BaSrTi2O6(100) [perovskite (110)] on W2C(010) was studied in ML-r2SCAN+rVV10 (remark: this method failed a lab check), where its work of separation equals 2.6 J/m². Within ML-r2SCAN+rVV10, GdVO4(110) on cubic ZrO2(111) (remark: this method failed a lab check) is found to have a work of separation of 1.4 J/m². KDyS2(10-14) on Sr3GeO(100) was studied in ML-r2SCAN+rVV10 (remark: this method failed a lab check), where its work of separation equals 0.7 J/m². Within ML-r2SCAN+rVV10, GaPO4(0001) on MgAl2C2(10-11) (remark: this method failed a lab check) is found to have a work of separation of 2.2 J/m².